Machine-learning estimates, not calculations

Calculations on GeTe (100) (Fm-3m) covered by Zr<sub>3</sub>Te (110) (I-4) with estimated r²SCAN+rVV10 (remark: this method failed a lab check: work of separation) yield an ideal work of separation of 3.13 J m-2.
Calculations on C2/m Ta2Te3(20-1) on P-1 CaGe2O5(010) with estimated r²SCAN+rVV10 (remark: this method failed a lab check: work of separation) yield an ideal work of separation of 0.31 J m-2.
Calculations on Os (10-10) (P6<sub>3</sub>/mmc) covered by BaNbO<sub>3</sub> (100) (Pm-3m) with estimated r²SCAN+rVV10 yield an ideal work of separation of 2.9 J m-2.
With estimated r²SCAN+rVV10, we obtain for Pm-3m TmAu(111) on Pm-3m YPd3(111) an ideal work of separation of 2.77 J m-2.
Calculations on NbGe<sub>2</sub> (10-10) (P6<sub>2</sub>22) covered by Ti<sub>3</sub>AlN (110) (Pm-3m) with estimated r²SCAN+rVV10 yield an ideal work of separation of 4.79 J m-2.
With estimated r²SCAN+rVV10, we obtain for the TiN (001)–BaWO<sub>4</sub> (101) interface (remark: this method failed a lab check: a work of adhesion's change between two substrates) an ideal work of separation of 0.66 J m-2.
With estimated r²SCAN+rVV10, we obtain for BeSiN<sub>2</sub> (100) (Pna2<sub>1</sub>) covered by LaPt<sub>2</sub> (111) (Fd-3m) (remark: this method failed a lab check: work of separation) an ideal work of separation of 3.15 J m-2.
Calculations on MoO<sub>2</sub> (001) (P4<sub>2</sub>/mnm) covered by AlTi<sub>4</sub>N<sub>3</sub> (0001) (P6<sub>3</sub>/mmc) with estimated r²SCAN+rVV10 yield an ideal work of separation of 4.15 J m-2.
Calculations on Zr<sub>3</sub>Al<sub>3</sub>C<sub>5</sub> (0001) (P6<sub>3</sub>/mmc) covered by Au (100) (Fm-3m) with estimated r²SCAN+rVV10 yield an ideal work of separation of 3.07 J m-2.
With estimated r²SCAN+rVV10, we obtain for ZnAs (100) (Pbca) covered by TaB (010) (Cmcm) (remark: this method failed a lab check: work of separation) an ideal work of separation of 3.03 J m-2.
With estimated r²SCAN+rVV10, we obtain for the Ga (010)–Zr-terminated SrZrO<sub>3</sub> (101) interface (remark: this method failed a lab check: a work of adhesion's change between two substrates) an ideal work of separation of 0.81 J m-2.
With estimated r²SCAN+rVV10, we obtain for PtP<sub>2</sub> (100) (Pa-3) covered by NaInSe<sub>2</sub> (10-14) (R-3m) an ideal work of separation of 0.96 J m-2.
Calculations on BaZrO<sub>3</sub> (100) (Pm-3m) covered by LaMg<sub>2</sub> (100) (Fd-3m) with estimated r²SCAN+rVV10 (remark: this method failed a lab check: work of separation) yield an ideal work of separation of 1.83 J m-2.
With estimated r²SCAN+rVV10, we obtain for Fm-3m Pt(111) on Fm-3m Rb2PtCl6(111) (remark: this method failed a lab check: work of separation) an ideal work of separation of 0.7 J m-2.
Calculations on P63/mmc Zr(0001) on Pm-3m BaZrO3(110) with estimated r²SCAN+rVV10 (remark: this method failed a lab check: work of separation) yield an ideal work of separation of 2.05 J m-2.
Calculations on VB (001) (Cmcm) covered by SrMg (110) (Pm-3m) with estimated r²SCAN+rVV10 yield an ideal work of separation of 2.21 J m-2.